# Neural-network predictions (not first-principles results)

Calculations on rhombohedral Lu<sub>3</sub>HfN<sub>4</sub> (lutetium hafnium nitride) (R-3m) with ML-r²SCAN yield a ρ of 12.2 g cm⁻³.
With ML-PBEsol, we obtain for orthorhombic As<sub>5</sub>Bi<sub>2</sub>Ga<sub>2</sub> (Cmce) a ρ of 7.15 g cm⁻³.